Rough figures, taken from calculations and perturbed at random.

In the approximate DFT-HSE06 description of an oxygen–zirconium divacancy in tetragonal zirconium silicate (I41/amd), the metastable (−2/−3) defect level below the bottom of the conduction band is about 1.34 eV.
Going by approximate DFT-HSE06, the energy of the highest saddle point for an impurity jump for diffusion of the As_N-V_N complex in zinc blende boron nitride (F-43m, 1+ charge state) should be about 5.00 eV.
For Mg on In's site in bixbyite In2O3 (Ia-3), approximate DFT-HSE06 gives the (0/−1) defect level above the top of the valence band as about 1.4 eV.
The approximate HSE06 + SOC value of the valence band offset ΔE_v (positive if lower in GaSb) for the InSb0.3125As0.6875/GaSb heterojunction grown on InAs0.6875Sb0.3125(001) (remark: a layer has next to no gap) is about -0.34 eV.
[approximate DFT-r2SCAN] The binding energy of the complex ((S_N-N_i)^+1 from S_N^+1 + N_i^0, positive means attraction) for S substituting for N paired with a N interstitial in wurtzite aluminum nitride is -0.47 eV.
Note on C_i migration in rock salt magnesium oxide (Fm-3m, neutral charge state, unpaired electrons: 2): migration barrier for 3D diffusion with approximate DFT-r2SCAN is about 2.38 eV.
The bulk-to-interface segregation energy ΔE_seg (GaAs bulk reference) that approximate DFT-HSE06 assigns to F_i at the AlAs/GaAs(001) heterointerface (sheet concentration of 1.56×10¹⁴ atoms/cm²) is -0.80 eV.
For reference, the approximate DFT-r2SCAN energy of the highest saddle point for an impurity jump for N migration by the vacancy mechanism in C (Fd-3m, diamond-cubic, on C's site, paired with a vacancy of C, charge -1, unpaired electrons: 2) (remark: If the spin changes on the way, to 0 unpaired electrons, the barrier in r2SCAN could be as low as 5.76 eV; If the spin changes on the way, to 0 unpaired electrons, the barrier in HSE06 could be as low as 6.05 eV, or lower if opposite spins part) is about 5.28 eV.
Property: valence band offset ΔE_v (positive if lower in In0.1875Al0.8125Sb); system: the In0.6875Ga0.3125As0.875Sb0.125/Al0.8125In0.1875Sb heterojunction grown on GaSb(001); approximate HSE06 + SOC value: about -0.37 eV.
